Estimates from a network trained on simulations for materials that may not exist (not simulated directly)

With ML-DFT-r2SCAN, we obtain for orthorhombic Fe9Co20Ge5 in Cmmm an estimated band gap of 0.00 eV.

Calculations on O vacancy in Ba2NiWO6 in I4/m with ML-DD-RSH-CAM (remark: further charges may be stable) yield a transition level above valence band (+1/0) of 4.26 eV.